Machine-learning estimates, not calculations

formula & symmetry & system & functional & remark & result \\
\hline
monoclinic HfO2 & P21/c & Ba on Hf's site next to Be on Hf's site & ML-estimated HSE06 hybrid DFT & shallow levels aren't counted & ε(3-/4-) − E$_v$ 2.68 eV \\
zinc-blende SiC & - & Be-F pair (Be$_{Si}$–F$_{i}$) & surrogate HSE06 hybrid DFT & shallow levels aren't counted & ε(0/-) − E$_v$ 1.4 eV \\